A fitted model's guesses for real and hypothetical materials.

[ML-r2SCAN+rVV10] monoclinic B2 Li1 Mg1 N4 Y1 [P2/m]: shear modulus = 41.5 GPa
[ML-r2SCAN+U] monoclinic Cr1 Cs1 Fe1 O9 Te1 Tl1 V1 [C2/m]: K0 = 38.3 GPa
[ML-r2SCAN+rVV10] rhombohedral Be1 Ga4 Sb4 Te1 (11-20) [R3m]: ionization energy = 4.84 eV
[ML-r2SCAN meta-GGA] monoclinic Co1 F5 Rb1 [P2/m]: predicted electronic band gap = 1.03 eV